These calculated values have been blurred a little, so none is exact

Q: What does approximate r2SCAN give for Sb migration by the vacancy mechanism in AlAs in F-43m (zinc-blende, on As's site, paired with a vacancy of As, charge +1) (remark: The lowest form's or the saddle's largest moves, in the smaller cell and then in HSE06, add up to over 0.8 Å, so HSE06's value is less sure)?
A: The ΔE_m for 3D migration is 3.4 eV.

Task: estimate the approximate r2SCAN result for interstitial zirconium diffusion in zinc-blende boron nitride in F-43m, No. 216 (2+ charge state).
Answer: ΔE_m for 3D migration 4.17 eV

Q: What does approximate r2SCAN give for diffusion of the Si_Ag-v_Ag complex in fcc elemental silver in Fm-3m, No. 225?
A: The ΔE_m for 3D migration is 0.05 eV.

Q: What does approximate HSE06 give for interstitial cobalt diffusion in wurtzite aluminium nitride in P63mc, No. 186 (1+ charge state, unpaired electrons: 2)?
A: The migration energy barrier E_m parallel to the (0 0 1) plane is 1.6 eV.

Q: What does approximate r2SCAN give for diffusion of the Ta_Hf-v_Hf complex in polar orthorhombic hafnium dioxide in Pca21, No. 29 (3- charge state)?
A: The energy barrier for migration along [0 0 1] is 2.76 eV.

Task: estimate the approximate r2SCAN result for interstitial carbon diffusion in bixbyite yttrium(III) oxide in Ia-3, No. 206 (2- charge state).
Answer: energy barrier for migration along [0 1 0] 1.45 eV

Q: What does approximate r2SCAN give for interstitial hafnium diffusion in diamond-cubic elemental silicon in Fd-3m, No. 227 (1+ charge state, unpaired electrons: 3) (remark: If the spin changes on the way, to 1 unpaired electrons, the barrier in r2SCAN could be as low as 2.18 eV; If the spin changes on the way, to 1 unpaired electrons, the barrier in HSE06 could be as low as 2.21 eV)?
A: The ΔE_m for 3D migration is 2.26 eV.

Task: estimate the approximate HSE06 result for diffusion of the N_O-v_O complex in rutile stannic oxide in P42/mnm, No. 136 (1+ charge state).
Answer: energy barrier for migration along [0 0 1] 2.24 eV